Approximate values from a learned model for known or invented materials (not first-principles results):

Ag<sub>2</sub>Cl<sub>6</sub>Mn(01-12) (P-3)
functional: ML-r2SCAN+rVV10
surface energy: 0.3 J m-2

GeP<sub>2</sub>Zn (I-42d), substitutional Fe on the Zn site (Fe<sub>Zn</sub>)
functional: ML-hybrid DFT (HSE06)
remark: further charges may be stable
(1-/0) level relative to the valence band maximum: 1.2 eV

interface of β-AlGa<sub>0.75</sub>In<sub>0.25</sub>O<sub>3</sub> with β-Ga<sub>2</sub>O<sub>3</sub> on a (010) β-AlIn<sub>0.5</sub>Ga<sub>0.5</sub>O<sub>3</sub> substrate
functional: an ML model of a dielectric-dependent hybrid + spin-orbit coupling
remark: this method failed a lab check
conduction band offset (second layer relative to the first layer): -0.6 eV

Li<sub>2</sub>S<sub>4</sub>Tl<sub>2</sub>U (C2/m)
functional: ML-r2SCAN+rVV10
lattice contribution to the thermal conductivity at room temperature (directional average, single isotope per element, r2SCAN + BTE): 1.0 W/mK

CuZn (110)/MgO (001) interface
functional: ML-r2SCAN+rVV10
remark: this method failed a lab check
separation work: 0.6 J m-2

B<sub>4</sub>Ir<sub>6</sub>LaY (Pmmm)
functional: ML-DFT (r2SCAN)
bulk modulus B<sub>0</sub>: 249 GPa

HfBe3Al9Si4N15 (P3m1), (11-20) surface
functional: ML-DFT (r2SCAN)
ionization potential: 4.2 eV

a-Si<sub>0.11</sub>Sb<sub>0.07</sub>Te<sub>0.58</sub>S<sub>0.24</sub>
functional: ML-r2SCAN+rVV10
remark: a learned potential made the glass
modulus of elasticity: 18 GPa

CaMnO<sub>6</sub>Te<sub>2</sub> (C2/c)
functional: ML-hybrid DFT (HSE06)
ε<sub>∞</sub>: 3.5

interface of LaGaO<sub>3</sub> with CaHfO<sub>3</sub> on a (001) K<sub>0.5</sub>Ag<sub>0.5</sub>NbO<sub>3</sub> substrate
functional: an ML model of a dielectric-dependent hybrid + spin-orbit coupling
remark: this method failed a lab check
conduction band offset (second layer relative to the first layer): 0.8 eV

amorphous Si78Ta22 oxide
functional: ML-r2SCAN+rVV10
remark: a learned potential made the glass
modulus of elasticity: 67 GPa

AlCu<sub>2</sub>S<sub>3</sub> (Cc)
functional: ML-hybrid DFT (HSE06)
estimated bandgap: 0.0 eV

Co<sub>4</sub>Pt (I4/m)
functional: ML-DFT (r2SCAN)
plasma frequency ω<sub>p</sub>: 6.3 eV

Fm-3m Ag(111) on Pnma Sb2S3(100)
functional: ML-r2SCAN+rVV10
remark: this method failed a lab check
ideal work of separation (W<sub>sep</sub>): 0.6 J m-2

Ba<sub>2</sub>F<sub>3</sub>O<sub>6</sub>Si<sub>2</sub>Y (Pbcn), F vacancy (V<sub>F</sub>)
functional: ML-DD-RSH-CAM
remark: further charges may be stable
(1-/0) level relative to the valence band maximum: 7.8 eV

a-Al<sub>0.72</sub>Zr<sub>0.22</sub>Hf<sub>0.06</sub>O<sub>1.64</sub>
functional: ML-r2SCAN with HSE06's shift
remark: a learned potential made the glass; this method failed a lab check
estimated optical band gap (Tauc): 5.6 eV

Sr2Rh4GaP3 (P-4m2)
functional: ML-DFT (r2SCAN)
shear elastic modulus: 54 GPa

Ta2MoC2 (P4/mmm)
functional: ML-DFT (r2SCAN)
estimated bandgap: 0.0 eV

amorphous Si57Sc32B11 oxynitride with 50% N
functional: ML-r2SCAN+rVV10
remark: a learned potential made the glass
modulus of elasticity: 136 GPa

Zr<sub>2</sub>Si/ZnO (0001) metal-semiconductor junction
functional: ML-DFT (r2SCAN)
interface energy per unit area: -4.3 J m-2

Hf<sub>2</sub>KN<sub>3</sub> (R-3m)
functional: ML-hybrid DFT (HSE06)
formation enthalpy: -1.4 eV/atom

orthorhombic CaO<sub>3</sub>Sn, substitutional Ga on the Sn site (Ga<sub>Sn</sub>)
functional: ML-r2SCAN with HSE06 band edges
remark: further charges may be stable
(1-/0) level relative to the valence band maximum: 1.2 eV

Bi<sub>3</sub>V/HfO<sub>2</sub> stack
functional: ML-DFT (r2SCAN)
remark: a learned potential made the glass; this method failed a lab check
effective gate work function φ<sub>m</sub>,eff: 4.3 eV

GaAl3Sb4 (P-43m), Al and Ga on each other's sites, charge: 0
functional: ML-r2SCAN+rVV10
antisite pair formation energy (nearby sites): -0.1 eV

arsenene monolayer/Pt (100)
functional: ML-r2SCAN+rVV10 with HSE06 band edges
remark: this method failed a lab check
n-type barrier height: 0.9 eV

B<sub>7</sub>C<sub>13</sub>Mg<sub>3</sub> (Pmm2)
functional: ML-DFT (r2SCAN)
bulk modulus B<sub>0</sub>: 141 GPa

ScPtSb (F-43m), Si on Sb's site, in the growth that favours it most
functional: ML-r2SCAN with HSE06 band edges
remark: further charges may be stable
formation energy with the Fermi level at midgap: 0.0 eV

ZnCl2 (Ibam), temperature: 300
functional: ML-r2SCAN+rVV10
lattice contribution to the thermal conductivity at room temperature (directional average, single isotope per element, r2SCAN + BTE): 1.4 W/mK

Ho<sub>2</sub>Ti<sub>2</sub>O<sub>7</sub>/GaN stack
functional: ML-r2SCAN with hybrid band edges
remark: a learned potential made the glass; this method failed a lab check; 4f levels left out
conduction band offset (insulator relative to the semiconductor): 1.0 eV

interface of Pb<sub>0.5</sub>Sr<sub>0.5</sub>HfO<sub>3</sub> with CaTiO<sub>3</sub> on a (001) LaLu<sub>0.75</sub>Y<sub>0.25</sub>O<sub>3</sub> substrate
functional: an ML model of a dielectric-dependent hybrid + spin-orbit coupling
remark: this method failed a lab check
conduction band offset (second layer relative to the first layer): -1.4 eV

fcc Pt, Ir as a dilute alloying solute
functional: ML-DFT (r2SCAN)
dissolution energy from the elemental solute: 0.1 eV

Rh (Fm-3m), Ru as a dilute alloying solute
functional: ML-DFT (r2SCAN)
dissolution energy from the elemental solute: 0.1 eV